| Formula | Symmetry | Case | Functional | Remark | Result |
|---|---|---|---|---|---|
| Li5Ge2 | R-3m | - | ML-r2SCAN meta-GGA | - | elastic constant (C33) 115 GPa |
| Ce2NBr3 | I41/a | - | ML-r²SCAN+U | - | estimated least direct gap 1.72 eV |
| BTaO4 | I41md | - | ML-r2SCAN meta-GGA | - | electron polaron mass 3.10 m_e |
| MnNiO(VO4) | P-1 | - | ML-r²SCAN+U | - | distance to the next valence band of its spin 0.121 eV |
| CsFe3(HAsO4)2(AsO4)2 | C2/c | - | ML-r²SCAN+U shifted to the HSE06 gap | - | efficiency of an ideal solar cell 0.5 μm thick by direct absorption 0.2 % |
| C10H16O4 | P-1 | - | ML-r²SCAN+rVV10 | - | density 1.42 g/cm³ |
| Ba2Mg(BO3)2 | R-3m | substitutional palladium on the oxygen site, in the growth that favours it most | ML-r²SCAN with HSE06 band edges | further charges may be stable | formation energy with Fermi level at valence band top (charge +1) 0.78 eV |
| K3ZrF7 | Cm | - | ML-r²SCAN+SOC | - | valence spin splitting 0.83 meV |